melt-quenched amorphous W0.58Cu0.37Fe0.05 / ML-r²SCAN (remark: a learned potential made the glass) / formation energy: 0.42 eV/atom
Ga0.875In0.125As–Al0.125In0.875As heterointerface on InAs(001) / ML-HSE06 + spin-orbit coupling (remark: this method failed a lab check) / electron barrier from the first layer into the second: 0.04 eV
InFeS(AsS4) (P-1) / ML-r2SCAN+U / bulk modulus: 25.1 GPa
Sb (R-3m), dilute Mn solute / ML-r2SCAN+rVV10 / heat of solution from its element: 0.63 eV
monoclinic Ti2FeCoSi (C2/m) / ML-r²SCAN / shear modulus: 89 GPa
monoclinic C10H16BrN3 (Cc) / ML-r2SCAN+rVV10 / energy of formation: -0.13 eV/atom
cubic W6Ni8Sn9 (F-43m) / ML-r²SCAN / bulk modulus: 152 GPa
Y3Sn5 (Fdd2) / ML-r²SCAN / shear modulus: 30.3 GPa
Sr2Ca3H10O10 (Amm2), (001) surface / ML-r2SCAN+rVV10 / ionization energy: 4.84 eV
interface between CoAl(110) and fluorite-type NiSi2(111) / ML-r2SCAN+rVV10 (remark: this method failed a lab check) / work of separation: 3.00 J/m²
NdGa2 (Imma) / ML-r²SCAN / phonon-limited resistivity at 300 K: 42.6 μΩ cm
Sc3ZrTe3 (Cm), (31-1) surface / ML-GGA-PBEsol / surface energy: 0.75 J/m2
PtMg3 (Pmmn) / ML-r²SCAN / bulk modulus: 77 GPa
monoclinic La3ScH4S2O6 (P2/c) / ML-r²SCAN / hole mass: 1.96 m_e
P63/mmc WS2(0001) on Aea2 Si2CN4(100) / ML-r2SCAN+rVV10 (remark: this method failed a lab check) / work of separation: 0.25 J/m²
cubic PdAg4Sn5 (F-43m) / ML-r²SCAN / shear modulus: 14.2 GPa
orthorhombic Mn5FeCu4Sn2S12 (Cmcm) / ML-r²SCAN / mean linear thermal expansion at 300 K: 10.3 ppm/K
Ga0.9375In0.0625As–Hg0.4375Zn0.5625S0.875Se0.0625Te0.0625 heterointerface on GaAs0.375Sb0.625(110) / ML-HSE06 + spin-orbit coupling (remark: this method failed a lab check) / electron barrier from the first layer into the second: -0.16 eV
(11-1) monoclinic SnTiO4 surface (P2/c) / ML-r2SCAN+rVV10 / ionization energy: 7.59 eV
orthorhombic TaNiGa (Pnma) / ML-r²SCAN / plasma frequency: 2.01 eV
amorphous N57La43 oxynitride with 58% N / ML-r2SCAN+rVV10 (remark: a learned potential made the glass) / formation energy: -1.78 eV/atom
orthorhombic Ca6PdAu5 (Cmmm) / ML-r²SCAN / shear modulus: 23.2 GPa
triclinic CaPrCuTe3 (P1) / ML-r2SCAN+rVV10 / hole mass: 0.63 m_e
MoAl5 on Ge(001) / ML-r²SCAN / interface energy: 1.11 J/m²